ML-r²SCAN predicts that Sc2Ti2Al4HC6 [P2/m] has a bulk elastic modulus of 172 GPa.

ML-r2SCAN+rVV10 gives amorphous hafnium boron oxynitride (Hf0.67B0.33O1.475N0.24) (remark: a learned potential made the glass) a formation energy of -3.08 eV/atom.

an ML model of a learned potential gives a-Si0.71Al0.24Ti0.05O1.88 a ρ of 2.29 g/cc.

ML-r2SCAN+rVV10 gives Rb5Au3O2 [Pbam] a mh* of 5.3 m_0.

ML-r2SCAN+rVV10 predicts that CoZn15Si16P16As16 [P1] has a bulk elastic modulus of 88 GPa.

ML-r2SCAN+D4 predicts that Si9Ge6As20 [Pm] has a shear elastic modulus of 29.6 GPa.

ML-r2SCAN+rVV10 with HSE06 band edges predicts that hexagonal Si3N4(11-20) covered by hexagonal LaZn5(10-10) (remark: this method failed a lab check) has a ΦBn of 3.49 eV.

ML-r2SCAN on a learned potential's paths gives N migration by the vacancy mechanism in HfTh2N2 [I4/mmm] (path: the easiest) a diffusion energy barrier of 2.33 eV.

ML-HSE06 predicts that Si14H10O4Sn [P-1] has an estimated electronic band gap of 2.41 eV.

ML-r²SCAN predicts that O-doped Ag at 600 K has a segregation free energy at grain boundaries (ΔF_seg) of -0.36 eV.

ML-r²SCAN predicts that a (1 0 0)-oriented ZrTaIr2GeSb surface [P-4m2] has a surface energy σ of 2.17 J/m^2.

ML-r2SCAN+rVV10 predicts that amorphous Ba87Ni13 oxide (remark: a learned potential made the glass) has a ρ of 5.54 g/cc.

ML-r²SCAN predicts that the (001) surface of SrZnO2 [P4/nmm] has a surface energy σ of 0.68 J/m^2.

ML-HSE06 predicts that Sr6Ca4Sb5N25 [P1] has an ε∞ of 5.18.

ML-r²SCAN predicts that a dilute Cu solute in Ga [I4/mmm] has a solution enthalpy referenced to the pure solute element of 0.25 eV.

ML-r²SCAN predicts that Ca2ZrSbO6 [C2/m] has an ωp of 2.28 eV.

ML-r²SCAN gives a dilute Pd solute in W [Pm-3n] a solution enthalpy referenced to the pure solute element of 0.66 eV.

ML-r2SCAN+U on a learned potential's paths gives Ni hopping between interstitial positions in Ba2ZnNiO5 [Pmc21] (ion charge: 2, path: the easiest) a diffusion energy barrier of 0.92 eV.

ML-r2SCAN+U predicts that a (1 1 0)-oriented ErNi2ScO5 surface [Cmc21] has a surface energy σ of 1.47 J/m^2.

ML-r2SCAN+rVV10 gives monolayer BiOBr contacted by PtTe2 an unrelaxed interfacial cleavage energy of 0.22 J/m^2.

ML-r²SCAN predicts that HgGaF5 [C2/c] (at 300 K) has an isotopically pure lattice thermal conductivity of 1.51 W/(m·K).

ML-r2SCAN+rVV10 with HSE06 band edges predicts that Ir(001) on SiC(110) (zinc blende structure) has a ΦBn of 0.91 eV.

ML-r2SCAN+rVV10 predicts that the (100) surface of GeTe [Fm-3m] has a surface energy σ of 0.37 J/m^2.

ML-r2SCAN+rVV10 with HSE06 band edges gives Si-site Al in Si2SeS3 [Cm] (remark: further charges may be stable) a (0/−) thermodynamic transition level above the valence band edge of 1.08 eV.